Machine-learning estimates, not calculations

At the ML-r²SCAN+rVV10 level, MnSb(10-10) grown on Ni₃P(100) shows a work of separation of 2.31 J/m².
At the ML-r²SCAN+rVV10 level, AuSn(0001) grown on DyH₂(110) shows a work of separation of 2.01 J/m².
According to ML-r²SCAN+rVV10, DyH₂(111) grown on K₂Pt(111) (remark: this method failed a lab check: work of separation) has a work of separation of 0.71 J/m².
According to ML-r²SCAN+rVV10, RuO₂(101) grown on Mg₃Sb₂(0001) (remark: this method failed a lab check: work of separation) has a work of separation of 1.71 J/m².
According to ML-r²SCAN+rVV10, YPt₃(100) grown on HfRu(111) has a work of separation of 5.06 J/m².
According to ML-r²SCAN+rVV10, Pm-3m LaPd3(110) on Imma Zn2SnO4(001) [spinel (100)] (remark: this method failed a lab check: work of separation) has a work of separation of 2.48 J/m².
According to ML-r²SCAN+rVV10, Sr₃SnO(100) grown on Co₂Si(100) has a work of separation of 2.56 J/m².
According to ML-r²SCAN+rVV10, the rock salt-type VN(001)–CuAu(101) interface (remark: this method has passed no lab check, and failed one on pairs that react) has a work of separation of 1.54 J/m².
At the ML-r²SCAN+rVV10 level, V₆Si₅(010) grown on NbIr(101) shows a work of separation of 4.5 J/m².
According to ML-r²SCAN+rVV10, HoAs(100) grown on ZrTe(11-20) has a work of separation of 1.17 J/m².
According to ML-r²SCAN+rVV10, Pnma Cr3C(010) on P-31c Ti3O(0001) has a work of separation of 5.8 J/m².
At the ML-r²SCAN+rVV10 level, HoTe(100) grown on Dy(0001) shows a work of separation of 1.49 J/m².
At the ML-r²SCAN+rVV10 level, Cu(110) grown on LaAsTe(001) (remark: this method failed a lab check: work of separation) shows a work of separation of 1.71 J/m².
According to ML-r²SCAN+rVV10, Zr₅Ge₃(10-10) grown on AuZn(110) has a work of separation of 3.5 J/m².
At the ML-r²SCAN+rVV10 level, Pm-3m Ti3InN(100) on I-4 Ni3P(110) shows a work of separation of 3.81 J/m².
At the ML-r²SCAN+rVV10 level, P41212 Ti5Si4(101) on Im-3m V(100) shows a work of separation of 4.71 J/m².
According to ML-r²SCAN+rVV10, PdAs₂(111) grown on Zr(0001) has a work of separation of 3.72 J/m².
At the ML-r²SCAN+rVV10 level, Pmc21 AlGaN2(100) [wurtzite (11-20)] on Fm-3m LiBr(110) shows a work of separation of 0.9 J/m².
At the ML-r²SCAN+rVV10 level, Cu₂CdSiTe₄(110) grown on tetragonal GeO₂(100) shows a work of separation of 0.42 J/m².
At the ML-r²SCAN+rVV10 level, TiAl₃(101) grown on Hf₂Te(001) shows a work of separation of 1.72 J/m².
At the ML-r²SCAN+rVV10 level, P-6m2 NbN(10-12) on I4/mmm Pt2Si(112) shows a work of separation of 3.85 J/m².
At the ML-r²SCAN+rVV10 level, ZrPtGe(001) grown on Rb₂PtCl₆(111) (remark: this method failed a lab check: work of separation) shows a work of separation of 0.93 J/m².
At the ML-r²SCAN+rVV10 level, Nb(100) grown on YB₂(10-11) shows a work of separation of 3.48 J/m².
At the ML-r²SCAN+rVV10 level, TbN(100) grown on CdBr₂(0001) shows a work of separation of 0.42 J/m².